Estimates for ideal, clean interfaces

| formula | theory | remark | W_sep [J/m2] |
|---|---|---|---|
| SmRh(110)/AlPO4(10-10) | ML-estimated r²SCAN+rVV10 | this method failed a lab check: work of separation | 1.71 |
| TiRu(111)/Bi2Ru2O7(111) | ML-estimated r²SCAN+rVV10 | - | 3.7 |
| CoSi2(110)/CoGa3(100) | ML-estimated r²SCAN+rVV10 | - | 2.58 |
| NbIr(100)/Pd3Sn(100) | ML-estimated r²SCAN+rVV10 | - | 4.64 |
| P63/mmc Tm(0001) on P63/mmc Pt2B(10-10) | ML-estimated r²SCAN+rVV10 | - | 4.62 |
| TaN(10-10) [P-62m]/Sr3P4(110) | ML-estimated r²SCAN+rVV10 | this method failed a lab check: work of separation | 2.65 |
| NbB(010)/Fe(100) | ML-estimated r²SCAN+rVV10 | - | 4.26 |
| HoTl(100)/Sr(10-10) | ML-estimated r²SCAN+rVV10 | - | 1.69 |
| Pt(111)/orthorhombic BaTiO3(100) | ML-estimated r²SCAN+rVV10 | this method failed a lab check: work of separation | 1.47 |
| CuZn(110) on a HfSi2(101) substrate | ML-estimated r²SCAN+rVV10 | this method has passed no lab check, and failed one on pairs that react | 2.47 |
| Cr3C2(001)/AlGaAs2(112) [zincblende (110)] | ML-estimated r²SCAN+rVV10 | this method failed a lab check: work of separation | 2.78 |
| Pt2Si(112)/MoC(10-10) | ML-estimated r²SCAN+rVV10 | - | 3.29 |